Estimated by a model fitted to DFT

hexagonal Y₅Ge₃(0001)/rhombohedral Ga₂O₃(0001) stack by ML-estimated r²SCAN+rVV10 (remark: this method failed a lab check: work of separation) => interfacial work of separation 3 J m-2
Fd-3m Si(100) on P-3m1 BaMg2P2(0001) by ML-estimated r²SCAN+rVV10 => interfacial work of separation 1.33 J m-2
Cmcm HfGe2(021) on Pm-3m TlCl(110) by ML-estimated r²SCAN+rVV10 (remark: this method failed a lab check: work of separation) => interfacial work of separation 0.51 J m-2
Ta(110) on WB(110) (α-MoB structure) by ML-estimated r²SCAN+rVV10 (remark: this method has passed no lab check, and failed one on pairs that react) => interfacial work of separation 4.97 J m-2
cubic Pd(111)/orthorhombic SiS₂(100) stack by ML-estimated r²SCAN+rVV10 (remark: this method failed a lab check: work of separation) => interfacial work of separation 1.33 J m-2
cubic HfW₂(111)/TaN(11-20) (P-62m) stack by ML-estimated r²SCAN+rVV10 => interfacial work of separation 4.58 J m-2
Pm-3m ScRh3(110) on Pnma Sb2S3(101) by ML-estimated r²SCAN+rVV10 (remark: this method failed a lab check: work of separation) => interfacial work of separation 2.53 J m-2
cubic ErMg(110)/tetragonal TaO₂(110) stack by ML-estimated r²SCAN+rVV10 => interfacial work of separation 2.83 J m-2
Cmcm ScSi(010) on F-43m InP(111)B by ML-estimated r²SCAN+rVV10 (remark: this method failed a lab check: work of separation) => interfacial work of separation 1.83 J m-2
Fm-3m Pt(100) on Fd-3m YIr2(110) by ML-estimated r²SCAN+rVV10 => interfacial work of separation 4.44 J m-2
cubic LaMg₃(100)/monoclinic ZrTe₃(001) stack by ML-estimated r²SCAN+rVV10 => interfacial work of separation 1.6 J m-2
cubic Na(100)/tetragonal PbBrF(001) stack by ML-estimated r²SCAN+rVV10 (remark: this method failed a lab check: work of separation) => interfacial work of separation 0.33 J m-2
I4/mmm Mn2Au(001) on Fddd Sc2Te3(001) by ML-estimated r²SCAN+rVV10 (remark: this method failed a lab check: work of separation) => interfacial work of separation 1.28 J m-2
film of Al(111) on rutile-structured TiO₂(101) by ML-estimated r²SCAN+rVV10 (remark: this method failed a lab check: a work of adhesion's change between two substrates) => interfacial work of separation 1.29 J m-2
Pnma Cr3C(001) on Pm-3m LaZn(100) by ML-estimated r²SCAN+rVV10 => interfacial work of separation 3.71 J m-2
hexagonal WC(11-20)/cubic KI(100) stack by ML-estimated r²SCAN+rVV10 (remark: this method failed a lab check: work of separation) => interfacial work of separation 0.75 J m-2
tetragonal SrZnF₄(101)/orthorhombic BaTiO₃(100) stack by ML-estimated r²SCAN+rVV10 => interfacial work of separation 1.4 J m-2
I4/mcm Co2B(110) on P-3m1 SrMg2N2(0001) by ML-estimated r²SCAN+rVV10 (remark: this method failed a lab check: work of separation) => interfacial work of separation 1.84 J m-2
cubic LuNiSb(110)/orthorhombic GdScO₃(100) stack by ML-estimated r²SCAN+rVV10 => interfacial work of separation 1.37 J m-2
film of Ru(0001) on Sc-terminated ScB₂(0001) by ML-estimated r²SCAN+rVV10 (remark: this method has passed no lab check, and failed one on pairs that react) => interfacial work of separation 4.57 J m-2
tetragonal Ba₂CaWO₆(110)/orthorhombic PbZrO₃(001) stack by ML-estimated r²SCAN+rVV10 => interfacial work of separation 2.7 J m-2
film of Rh(111) on Pd₂Si(11−21) by ML-estimated r²SCAN+rVV10 (remark: this method has passed no lab check, and failed one on pairs that react) => interfacial work of separation 4.14 J m-2
cubic TaC(100)/cubic LaCd(110) stack by ML-estimated r²SCAN+rVV10 => interfacial work of separation 1.86 J m-2
Pbcn FeAl3Si2(110) on R-3 ZnPdF6(0001) by ML-estimated r²SCAN+rVV10 (remark: this method failed a lab check: work of separation) => interfacial work of separation 4.97 J m-2